BePd/H-terminated diamond(001) Schottky junction; ML-r2SCAN; interfacial energy 1.7 J m-2
amorphous Mg<sub>0.19</sub>S<sub>0.81</sub>; ML-r²SCAN+rVV10 (remark: a learned potential made the glass); density ρ 2.2 g/cm³
triclinic C<sub>9</sub>H<sub>15</sub>GdO<sub>12</sub> (#2); ML-r²SCAN+rVV10; B<sub>0</sub> 29 GPa
cubic Sr<sub>2</sub>CaWO<sub>6</sub>; ML-r2SCAN; hole mass 2.4 m0
Cd in Cu at 500 K; ML-r2SCAN; grain-boundary segregation free energy ΔG<sub>seg</sub> -0.5 eV
tetragonal Mn<sub>5</sub>Sr<sub>2</sub>Te (#140), Sr_Te + Te_Sr antisite pair, charge: 0; ML-r2SCAN; site-exchange energy for two neighboring atoms 3.0 eV
AlTa3N6 (Cmcm), N migration by the vacancy mechanism, charge: 2, path: the easiest; ML-HSE06 on a learned potential's paths; diffusion barrier 1.5 eV
amorphous Zn<sub>0.53</sub>Ga<sub>0.37</sub>In<sub>0.1</sub>O<sub>1.23</sub>; ML-r²SCAN+rVV10 (remark: a learned potential made the glass); density ρ 5.5 g/cm³
trigonal Fe<sub>3</sub>Al<sub>4</sub> (#143), (10-10) facet; ML-r2SCAN; E<sub>vac</sub> − E<sub>F</sub> 4.3 eV
TaS<sub>2</sub>(0001)/Mg<sub>2</sub>Sn(111) stack; ML-r²SCAN+rVV10 (remark: this method failed a lab check); work of separation W<sub>sep</sub> 1.1 J m-2
Y7Co2Si4B (Cmcm), (010) surface; ML-r2SCAN; surface energy γ 1.0 J m-2
monoclinic NbPt<sub>3</sub>Al (#15); ML-r2SCAN; estimated bandgap energy 0.0 eV
alphaII-VO(PO<sub>4</sub>), (001) facet; ML-r²SCAN+rVV10; ionization potential (IP) 8.5 eV
amorphous Ge68W32 oxide; ML-r²SCAN+rVV10 (remark: a learned potential made the glass); per-atom formation energy -1.9 eV atom⁻¹
Cd3GeSe4 (I-42m), (110) surface; ML-r2SCAN; surface energy γ 0.3 J m-2
Ca3AgAlP2Se2 (P21/c); ML-HSE06; estimated bandgap energy 1.9 eV